Machine-learning estimates, not calculations

interface between Pt$_{3}$Sn(111) and Li-terminated LiAlO$_{2}$(101) | ML-r2SCAN+rVV10 (remark: this method failed a lab check: a work of adhesion's change between two substrates) | W$_{sep}$ 0.76 J/m²
hexagonal Sm(0001)/trigonal SiO$_{2}$(01-11) | ML-r2SCAN+rVV10 (remark: this method failed a lab check: work of separation) | W$_{sep}$ 2.1 J/m²
F-43m InP(110) on Imma Zn2SnO4(010) [spinel (110)] | ML-r2SCAN+rVV10 | W$_{sep}$ 1.74 J/m²
R-3m PtCoO2(0001) on P63/mmc AuSn(10-11) | ML-r2SCAN+rVV10 | W$_{sep}$ 3.82 J/m²
hexagonal Zr$_{5}$Si$_{3}$(0001)/body-centered cubic Ta(110) | ML-r2SCAN+rVV10 | W$_{sep}$ 4.18 J/m²
cubic TaN(100)/cubic ZnTe(100) | ML-r2SCAN+rVV10 (remark: this method failed a lab check: work of separation) | W$_{sep}$ 1.16 J/m²
interface between CuAu(101) and Y$_{2}$SiO$_{5}$(−111) | ML-r2SCAN+rVV10 (remark: this method failed a lab check: a work of adhesion's change between two substrates) | W$_{sep}$ 1.03 J/m²
Pm-3m LuMg(100) on P4/mmm TlAlF4(001) | ML-r2SCAN+rVV10 (remark: this method failed a lab check: work of separation) | W$_{sep}$ 0.97 J/m²
orthorhombic YGe$_{3}$(010)/tetragonal AgLaOS(102) | ML-r2SCAN+rVV10 (remark: this method failed a lab check: work of separation) | W$_{sep}$ 1.7 J/m²
Fm-3m Ir(100) on Pnma Ba3GeO(010) | ML-r2SCAN+rVV10 (remark: this method failed a lab check: work of separation) | W$_{sep}$ 1.93 J/m²
hexagonal Ru(10-11)/orthorhombic BaCO$_{3}$(101) | ML-r2SCAN+rVV10 (remark: this method failed a lab check: work of separation) | W$_{sep}$ 0.77 J/m²
P4/mmm FePt(101) on Pm-3n Mo3Si(111) | ML-r2SCAN+rVV10 | W$_{sep}$ 3.95 J/m²